Estimated by a model fitted to DFT

ML-predicted HSE06 predicts that Al on Ti's site next to Si on O's site in tetragonal SrTiO3 in I4/mcm (remark: shallow levels aren't counted) has a trap level Et − Ev (5+/3+) of 1.76 eV.